GaSeTb2 (Pm) was studied in ML-r²SCAN, where its incompressibility equals 78 GPa. Within ML-r²SCAN+rVV10, PbPuS4Tl2 (P2/m) is found to have an incompressibility of 44.3 GPa. KFeO2(SO4)·H2O (P212121) was studied in ML-r²SCAN, where its incompressibility equals 45.7 GPa. HfNb3Zn (P4mm) was studied in ML-r²SCAN, where its incompressibility equals 144 GPa. HfO4Pb (Cmmm) was studied in ML-r²SCAN, where its incompressibility equals 184 GPa. Within ML-r²SCAN, Ti5VN8 (F-43m) is found to have an incompressibility of 242 GPa. InU5 (P4/mmm) was studied in ML-r²SCAN, where its incompressibility equals 105 GPa. Br8K6Sr (Fm-3m) was studied in ML-r²SCAN+rVV10, where its incompressibility equals 15.4 GPa. Within ML-r²SCAN+rVV10, C6H22CuN4O8 (P-1) is found to have an incompressibility of 20.5 GPa. Within ML-r²SCAN, Ga2Ta6O11 (P-3m1) is found to have an incompressibility of 155 GPa. Within ML-r²SCAN, CaCu5 (C2/m) is found to have an incompressibility of 98 GPa. Within ML-r²SCAN, Be15Sn2Ta2 (R-3m) is found to have an incompressibility of 135 GPa. In2O6SnZn (R3) was studied in ML-r²SCAN, where its incompressibility equals 169 GPa. Sr5YbHfRuO11 (P21/c) was studied in ML-r²SCAN+U, where its incompressibility equals 130 GPa. Cd2P4Te4Zn (P212121) was studied in ML-r²SCAN+rVV10, where its incompressibility equals 36.8 GPa. Within ML-r²SCAN, Ti2VW (Fm-3m) is found to have an incompressibility of 156 GPa. YOI (Pmmn) was studied in ML-r²SCAN+rVV10, where its incompressibility equals 30.5 GPa. CaLaSTaO6 (P21) was studied in ML-r²SCAN, where its incompressibility equals 106 GPa. Within ML-r²SCAN, CuNbTi3 (Cmcm) is found to have an incompressibility of 134 GPa. RbOsO4 (Pbcn) was studied in ML-r²SCAN+rVV10, where its incompressibility equals 22.2 GPa. Sc4Mg2HfMoTe8 (Cmmm) was studied in ML-r²SCAN, where its incompressibility equals 62 GPa. Ag2P (Pa-3) was studied in ML-r²SCAN, where its incompressibility equals 92 GPa. Within ML-r²SCAN, Ga4HfO8 (C2/m) is found to have an incompressibility of 158 GPa. Within ML-r²SCAN, Mn2Se4Zn (Pmc21) is found to have an incompressibility of 56 GPa.